ML estimates for known or invented materials.

TbInZrS5 in R-3 / ML-DFT-r2SCAN / clamped-ion permittivity ε_∞ computed with the r2SCAN functional 7.09
interface of β-Al0.5In0.5GaO3 with β-In0.25Ga1.75O3 (substrate: β-Al1.25Ga0.75O3(001)) / an ML model of a dielectric-dependent hybrid+SOC (remark: this method failed a lab check) / electron barrier from β-Al0.5In0.5GaO3 into β-In0.25Ga1.75O3 -0.08 eV
Cs2VCl6 in Immm / ML-r2SCAN+U+rVV10 / effective mass of electrons 4.1 m0
K2Hg3Ga2S2Cl6 in P-1 / ML-HSEsol / ε_∞ 3.56
LiZrTcBi in F-43m / ML-DFT-HSE06 / formation enthalpy -0.17 eV atom⁻¹
InAs0.4375P0.5625/HgS0.0625Se0.5625Te0.375 on Zn0.0625Cd0.9375Se(001) / ML-HSE06+SOC (remark: this method failed a lab check) / hole barrier from InAs0.4375P0.5625 into HgS0.0625Se0.5625Te0.375 -0.35 eV
PrCu4Ir8 in I4/mmm, Ir and Cu on each other's sites, charge: 0 / ML-DFT-r2SCAN / site-exchange energy for two neighboring atoms 0.16 eV
RhGeTe in Pbca, Sb on Te's site, in the growth that favours it most / ML-r2SCAN with HSE06 band edges (remark: further charges may be stable) / defect formation energy E^f for a mid-gap Fermi level 0.46 eV
GdBiO3 in P1 / ML-DFT-r2SCAN / hole effective mass m_h* 4.2 m0
LaBiCu2O2S2 in P4mm / ML-DFT-r2SCAN / total (electronic + ionic) dielectric constant 45.4
V2Ag4W2O11 in P-4m2, neutral missing O atom, O-rich chemical potentials / ML-DFT-r2SCAN / energy of formation 3.64 eV
ML WSi2N4 in contact with hafnium(0001) / ML-r2SCAN+rVV10 / unrelaxed work of adhesion 0.31 J/m2
yttrium indium oxide (YInO3) in P21 / ML-DFT-r2SCAN / ε_∞ 4.07
Ca3Co4Si3B4 in R3, (0001) surface / ML-DFT-r2SCAN / surface energy σ 1.55 J/m2
bilayer of Ni2Se3 / ML-r2SCAN+rVV10 (remark: this method failed a lab check) / work of adhesion (W_ad) 0.492 J/m2
Ga2AlV3O12 in P-1 / ML-DFT-HSE06 / predicted bandgap energy 4.15 eV
interface of Al0.4375Ga0.5625As with In0.125Al0.6875Ga0.1875As0.125P0.875 (substrate: GaP(001)) / ML-HSE06+SOC (remark: this method failed a lab check) / hole barrier from Al0.4375Ga0.5625As into In0.125Al0.6875Ga0.1875As0.125P0.875 0.69 eV
amorphous B48Fe27Si25 oxide / ML-r2SCAN+rVV10 (remark: a learned potential made the glass) / Young's modulus (Y) 44.5 GPa
CaLaAl3O7 in Cmm2, T = 300 K / ML-DFT-r2SCAN / isotopically pure lattice thermal conductivity 2.32 W m⁻¹ K⁻¹
interface of Si0.96875Ge0.03125 with Si0.0625Ge0.9375 (substrate: Si0.40625Ge0.59375(001)) / ML-HSE06+SOC (remark: this method failed a lab check) / hole barrier from Si0.96875Ge0.03125 into Si0.0625Ge0.9375 -0.66 eV
zinc tin nitride (ZnSnN2) in I-42d, substitutional Gd impurity at the Zn site / ML-DFT-HSE06 (remark: further charges may be stable; 4f levels left out) / (+/0) level relative to the valence band maximum 1.09 eV
tetragonal bismuth oxytelluride (112)/trigonal titanium disulfide (0001) junction / ML-r2SCAN+rVV10 with HSE06 band edges / hole barrier from Bi2O2Te into TiS2 0.18 eV
YGaSiSeS3 in P21/c, T = 300 K / ML-r2SCAN+rVV10 / isotopically pure lattice thermal conductivity 1.31 W m⁻¹ K⁻¹
CsLa3Tl3Ag14 in P4/mmm / ML-DFT-r2SCAN / modulus of elasticity in shear 15.7 GPa